Ba$_{3}$Mg$_{2}$Ag$_{4}$ (space group No. 8)
functional: ML-r2SCAN meta-GGA
plasma energy ħω_p: 2.87 eV

V$_{3}$Te (space group No. 133)
functional: ML-r2SCAN meta-GGA
plasma energy ħω_p: 2.83 eV

TiCu$_{2}$Zn$_{2}$ (space group No. 71)
functional: ML-r2SCAN meta-GGA
plasma energy ħω_p: 4.29 eV

La2Hf3GaSn4 (space group P-4m2)
functional: ML-r2SCAN meta-GGA
plasma energy ħω_p: 2.72 eV

Ba2Rh2Sn (space group C2/c)
functional: ML-r2SCAN meta-GGA
plasma energy ħω_p: 2.23 eV

Ta2Al3Zn6SiRu4 (space group P4/mmm)
functional: ML-r2SCAN meta-GGA
plasma energy ħω_p: 3.66 eV

Ni$_{2}$Pd$_{3}$Pt$_{5}$ (space group No. 123)
functional: ML-r2SCAN meta-GGA
plasma energy ħω_p: 6.02 eV

Hf$_{4}$Ga$_{6}$Ge$_{4}$PdPt (space group No. 25)
functional: ML-r2SCAN meta-GGA
plasma energy ħω_p: 3.55 eV

Mn$_{4}$Al$_{10}$CrCuRu$_{6}$ (space group No. 47)
functional: ML-r2SCAN meta-GGA
plasma energy ħω_p: 3.05 eV

Al$_{2}$Fe$_{5}$Co$_{2}$Ru$_{3}$ (space group No. 10)
functional: ML-r2SCAN meta-GGA
plasma energy ħω_p: 3.63 eV

YTaFe2 (space group Fm-3m)
functional: ML-r2SCAN meta-GGA
plasma energy ħω_p: 3.38 eV

LaRhAl$_{4}$ (space group No. 51)
functional: ML-r2SCAN meta-GGA
plasma energy ħω_p: 2.35 eV

Y$_{2}$Pt$_{9}$Ge (space group No. 123)
functional: ML-r2SCAN meta-GGA
plasma energy ħω_p: 3.29 eV

Ga$_{4}$Se (space group No. 87)
functional: ML-r²SCAN+rVV10
plasma energy ħω_p: 7.48 eV

ZrScPt2 (space group P4/mmm)
functional: ML-r2SCAN meta-GGA
plasma energy ħω_p: 6.27 eV

U6VNi3P2Ir (space group Cmmm)
functional: ML-r2SCAN meta-GGA
plasma energy ħω_p: 1.63 eV